Estimates, from a fitted model

Exercise 4. Use the fact that the ML-estimated Debye temperature θ_D of PrZn2 is 220 K.
Ga0.94Au0.06 is characterized by an ML-estimated Debye temperature of 219 kelvins.
The ML-estimated Debye temperature of CaCr2P2 (room temperature) is 390 kelvin.
The ML-estimated Debye temperature exhibited by Eu0.85Sm0.15 is 96 K.
In the case of TaPdGe, the room-temperature ML-estimated θ_D is 265 K.
Cr1.77Fe0.23GeC possesses an ML-estimated Debye temperature of 590 K.
Example 2.3. YTeRhO6 [P-31c] has an ML-estimated Debye characteristic temperature of 432 kelvin.
KAg2S2 has a room-temperature ML-estimated Debye temperature of 170 kelvin.
Zn2InAgS4 (F-43m) (ML-estimated Debye temperature: 265 K)
# ML-estimated Debye temperature of SiSb3 (R-3m): 264 K